Estimated by a model fitted to DFT

According to estimated r2SCAN, the Fe–vacancy pair moving on the Zn sublattice in zinc-blende ZnSe (q=-2) has a migration barrier of 1.29 eV.

According to ML-HSE06, Al on Ga's site next to Sr on Ga's site in wurtzite GaN (P63mc) (remark: shallow levels aren't counted) has a transition level above valence band (+1/0) of 0.25 eV.

According to ML-predicted HSE06, the Zr-Ta pair (Zr_i–Ta_Zr) in m-zirconium dioxide has a binding energy (positive if they attract) (between neutral defects) of 0.9 eV.

According to ML-r2SCAN, Ba diffusing interstitially in β-gallium(III) oxide (q=+2) has a migration barrier of 1.04 eV.

At the surrogate HSE06 level, the Sc-Ge pair (Sc_Al–Ge_Al) in alpha-aluminum oxide (R-3c, No. 167) shows a binding energy (positive if they attract) (Ge_Al(-1) + Sc_Al(0) → Ge_Al–Sc_Al(-1)) of 0.28 eV.

According to ML-HSE06, Be on Si's site next to Ge on Si's site in β-Si3N4 (P63/m) has a binding energy (positive if they attract) (Fermi level at mid-gap) of 0.02 eV.

According to ML-predicted r2SCAN, Co diffusing interstitially in orthorhombic disilicon dinitride oxide (q=-1) has a migration barrier of 0.53 eV.

According to ML-estimated HSE06, Br migration by the interstitial mechanism in ZrSiO4 (I41/amd) (zircon-type, charge -1) has a migration barrier of 0.14 eV.

According to ML-predicted HSE06, the S-Ba pair (S_Se–Ba_W) in 2H-tungsten diselenide has a binding energy (positive if they attract) (Ba_W(0) + S_Se(0) → Ba_W–S_Se(0)) of 0.63 eV.

According to surrogate HSE06, B on Cu's site next to W on Cu's site in Cu2O (Pn-3m) has a binding energy (positive if they attract) (B_Cu(+1) + W_Cu(+1) → B_Cu–W_Cu(+2)) of -0.28 eV.

According to ML-HSE06, the Ba-Al pair (Ba_Ga–Al_In) in CuAu-I ordered In0.5Ga0.5As (compositionally ordered alloy) has a binding energy (positive if they attract) (Al_In(0) + Ba_Ga(+1) → Al_In–Ba_Ga(+1)) of 0.34 eV.

At the ML-HSE06 level, the Ta-Fe pair (Ta_Al–Fe_Al) in wurtzite aluminum nitride (P63mc, No. 186) (remark: shallow levels aren't counted) shows a transition level above valence band (+2/+1) of 2 eV.